Output of a DFT surrogate for real and hypothetical materials

Calculations on Rb3Ag11H6S2Cl16 (P1) with ML-r2SCAN+rVV10 shifted to the HSE06 gap yield a zero-frequency electronic birefringence Δn(0) of 0.074. With ML-r2SCAN+rVV10 shifted to the HSE06 gap, we obtain for ordered MgTe0.5Se0.5 (R3m) a zero-frequency electronic birefringence Δn(0) of 0.0108. Calculations on C3H5N4NaO6 (P21/c) with ML-r2SCAN+rVV10 shifted to the HSE06 gap yield a zero-frequency electronic birefringence Δn(0) of 0.33. Calculations on Fr5IF4 (C2/m) with ML-r2SCAN+rVV10 shifted to the HSE06 gap yield a zero-frequency electronic birefringence Δn(0) of 0.0174.